Output of a DFT surrogate for real and hypothetical materials.

With ML-r²SCAN, we obtain for Rh3NiB7 (Cmcm) a bulk modulus of 268 GPa.

With ML-r²SCAN, we obtain for Co5 Gd1 Ir5 Ni3 Zr2 (P1) a bulk modulus of 201 GPa.

Calculations on Co2 Mo1 Pd1 (F222) with ML-r²SCAN yield a bulk modulus of 209 GPa.

With ML-r²SCAN, we obtain for AgGaCr4Se8 (F-43m) a bulk modulus of 75 GPa.

With ML-r²SCAN, we obtain for Co1 Hf1 La1 Sb2 (P6_3mc) a bulk modulus of 93 GPa.

Calculations on Mn2Si4RuRh (P2) with ML-r²SCAN yield a bulk modulus of 186 GPa.

With ML-r²SCAN, we obtain for Ba1 Ge2 Ni2 (I4/mmm) a bulk modulus of 62 GPa.

Calculations on AgScZnF6 (P-31c) with ML-r²SCAN yield a bulk modulus of 44 GPa.

Calculations on Os3 Sr1 V2 (I4/mmm) with ML-r²SCAN yield a bulk modulus of 141 GPa.

With ML-r²SCAN, we obtain for Au6 Ca2 Ga4 La3 Zn10 (P2/m) a bulk modulus of 82 GPa.

Calculations on Ga1 Ir1 La1 O5 (C2/c) with ML-r²SCAN yield a bulk modulus of 138 GPa.

Calculations on C1 N4 Na1 Os1 Yb1 (Cc) with ML-r²SCAN yield a bulk modulus of 77 GPa.